formula	space group	theory	elastic constant (C11) [GPa]
Mg<sub>3</sub>Au<sub>2</sub>Ag<sub>3</sub>	#189	ML-r2SCAN	135